A fitted model's guesses for materials that may not exist (not first-principles results)

Calculations on bilayer PtTe with ML-r2SCAN+rVV10 (remark: this method failed a lab check) yield an interlayer separation energy of 0.712 J m⁻².

With ML-r2SCAN and r2SCAN+rVV10, we obtain for KAlP2S6 (Fdd2) a static dielectric constant ε_0 of 6.8.

With ML-r2SCAN with HSE06 band edges, we obtain for a Ga(Lu) center in Ga7LuAs8 (F-43m) (at the chemical potential limit most favorable to the defect) (remark: further charges may be stable) a formation energy with the Fermi level at midgap of -0.14 eV.

With ML-r2SCAN+rVV10, we obtain for bilayer MnCl2 (remark: this method failed a lab check) an interlayer separation energy of 0.188 J m⁻².

With ML-DFT-r2SCAN, we obtain for PaAlAs6S31 (I4_1/amd) (temperature: 300) a mean κ_lat at 300 K with no phonon–isotope scattering (r2SCAN phonon BTE) of 0.55 W m-1 K-1.

With ML-DFT-r2SCAN, we obtain for the V–Pd exchange defect in V3Fe2Ni7Pd4 (I-42m) (charge: 0) a swap energy ΔE_swap for two nearby atoms of 0.25 eV.

Calculations on N14H10CdS6 (P2/c) with ML-r2SCAN+rVV10 yield a predicted band gap of 2.78 eV.

Calculations on a Ta(110) coating on VN(001) with ML-r2SCAN+rVV10 (remark: this method failed a lab check) yield a work of separation (WoS) of 3.19 J m⁻².

With ML-DFT-r2SCAN, we obtain for GdCuAs (P6_3mc) a shear elastic modulus of 57 GPa.

With ML-DFT-r2SCAN, we obtain for crystalline W3YC4 on amorphous HfO2 with 2 O/nm² between them (remark: a learned potential made the glass; this method failed a lab check) a WF_eff of 4.37 eV.

With ML-r2SCAN+rVV10 with HSE06 band edges, we obtain for an AlB2-type YbSi2(11-20) contact on orthorhombic GeSe(100) (remark: this method failed a lab check) a barrier height Φ_Bn of 0.54 eV.

Calculations on GdAlNi2 (Pnma) with ML-r2SCAN+rVV10 yield a B_0 of 111 GPa.

With ML-r2SCAN+rVV10, we obtain for P63/mmc CuS(0001) on Fm-3m Al(100) (remark: this method failed a lab check) a work of interfacial separation of 1.91 J m⁻².

Calculations on a neutral N vacancy in LiZr3Au2N (Fd-3m) (N-rich) with ML-DFT-r2SCAN yield an E_f of 4.49 eV.

With ML-r2SCAN+rVV10, we obtain for CI4 (C2/m) a predicted band gap of 1.70 eV.

Calculations on the (21-34) face of Sc2SBr2 (R-3m) with ML-r2SCAN+D4 yield a vacuum work function of 3.49 eV.